Estimates, from a fitted model

The tabulated ML-estimated lattice thermal conductivity of InRuSi6 is 5.2 W/mK.